# Output of a DFT surrogate for known or invented materials (not first-principles results)

crystal & theory & remark & work of separation [J/m²] \\
\hline
Tc(0001) covered by Cr$_2$O$_3$(0001) & ML-r2SCAN+rVV10 & this method failed a lab check & 2.39 \\
P63/mmc Ti3Al(0001) on P-43m Cu3TaS4(110) & ML-r2SCAN+rVV10 & this method failed a lab check & 2.54 \\